melt-quenched amorphous Co0.69B0.22P0.09
functional: ML-r2SCAN meta-GGA
remark: a learned potential made the glass
mean number of nearest neighbours: 11.8

amorphous Co65Y24B11
functional: ML-r2SCAN meta-GGA
remark: a learned potential made the glass
mean number of nearest neighbours: 11.5

melt-quenched amorphous Fe0.44Co0.33Nb0.23
functional: ML-r2SCAN meta-GGA
remark: a learned potential made the glass
mean number of nearest neighbours: 12.7

melt-quenched amorphous Ca-Ta-Nb (20 at.% Ta and 10 at.% Nb, balance Ca)
functional: ML-r2SCAN meta-GGA
remark: a learned potential made the glass
mean number of nearest neighbours: 12.2

amorphous Ca69B17Ta14
functional: ML-r2SCAN meta-GGA
remark: a learned potential made the glass
mean number of nearest neighbours: 11.8

melt-quenched amorphous Mo0.56W0.23Al0.21
functional: ML-r2SCAN meta-GGA
remark: a learned potential made the glass
mean number of nearest neighbours: 12.7

glassy Se0.64Sb0.21Ge0.15
functional: ML-r2SCAN+rVV10
remark: a learned potential made the glass
mean number of nearest neighbours: 2.5

melt-quenched amorphous Mo0.55W0.45
functional: ML-r2SCAN meta-GGA
remark: a learned potential made the glass
mean number of nearest neighbours: 12.9

melt-quenched amorphous Zr0.92Hf0.08
functional: ML-r2SCAN meta-GGA
remark: a learned potential made the glass
mean number of nearest neighbours: 12.2

melt-quenched amorphous Co0.6B0.31Zr0.09
functional: ML-r2SCAN meta-GGA
remark: a learned potential made the glass
mean number of nearest neighbours: 11.7

glassy Se0.36Sb0.35Ge0.29
functional: ML-r2SCAN+rVV10
remark: a learned potential made the glass
mean number of nearest neighbours: 3.0

melt-quenched amorphous Sr0.7Pb0.19Mg0.11
functional: ML-r2SCAN meta-GGA
remark: a learned potential made the glass
mean number of nearest neighbours: 10.2

amorphous C23H50Nb27 at 2.309 g/cm³
functional: ML-r2SCAN+rVV10
remark: a learned potential made the glass; the potential biases the coordination
mean number of nearest neighbours: 5.2

amorphous Mo78Al20N2
functional: ML-r2SCAN meta-GGA
remark: a learned potential made the glass
mean number of nearest neighbours: 12.6

glassy Sb0.48S0.26Ge0.16Ga0.1
functional: ML-r2SCAN+rVV10
remark: a learned potential made the glass
mean number of nearest neighbours: 3.2

amorphous Ni42Mo31La15P12
functional: ML-r2SCAN meta-GGA
remark: a learned potential made the glass
mean number of nearest neighbours: 11.4

amorphous Ge17S66Se17
functional: ML-r2SCAN+rVV10
remark: a learned potential made the glass
mean number of nearest neighbours: 2.3

glassy S0.53Ta0.26Ag0.16Ga0.05
functional: ML-r2SCAN+rVV10
remark: a learned potential made the glass
mean number of nearest neighbours: 5.8

amorphous Co85Ba15
functional: ML-r2SCAN meta-GGA
remark: a learned potential made the glass
mean number of nearest neighbours: 11.3

melt-quenched amorphous Fe0.88Co0.06B0.06
functional: ML-r2SCAN meta-GGA
remark: a learned potential made the glass
mean number of nearest neighbours: 12.5

amorphous As34Zr38S28
functional: ML-r2SCAN+rVV10
remark: a learned potential made the glass
mean number of nearest neighbours: 6.3

glassy Zr0.52Pt0.27N0.12Ti0.09
functional: ML-r2SCAN meta-GGA
remark: a learned potential made the glass
mean number of nearest neighbours: 11.4

glassy Ni0.69N0.26Ti0.05
functional: ML-r2SCAN meta-GGA
remark: a learned potential made the glass
mean number of nearest neighbours: 9.9

amorphous Fe78Zr13Co9
functional: ML-r2SCAN meta-GGA
remark: a learned potential made the glass
mean number of nearest neighbours: 12.6

melt-quenched amorphous Fe0.71P0.24Ti0.05
functional: ML-r2SCAN meta-GGA
remark: a learned potential made the glass
mean number of nearest neighbours: 12.1

glassy As0.44Te0.38Ge0.18
functional: ML-r2SCAN+rVV10
remark: a learned potential made the glass
mean number of nearest neighbours: 2.8

amorphous As35Sb13Se52
functional: ML-r2SCAN+rVV10
remark: a learned potential made the glass
mean number of nearest neighbours: 2.5

amorphous Co54Hf25B21
functional: ML-r2SCAN meta-GGA
remark: a learned potential made the glass
mean number of nearest neighbours: 11.7

amorphous W73H27 at 1.901 g/cm³
functional: ML-r2SCAN+rVV10
remark: a learned potential made the glass; the potential biases the coordination
mean number of nearest neighbours: 8.2

glassy Zr0.53B0.35Si0.12
functional: ML-r2SCAN meta-GGA
remark: a learned potential made the glass
mean number of nearest neighbours: 10.9

melt-quenched amorphous Co0.47Zr0.44Ti0.09
functional: ML-r2SCAN meta-GGA
remark: a learned potential made the glass
mean number of nearest neighbours: 12.3

glassy CH (atomic ratio C:H = 85:15, density 1.898 g/cm³)
functional: ML-r2SCAN+rVV10
remark: a learned potential made the glass; the potential biases the coordination
mean number of nearest neighbours: 3.0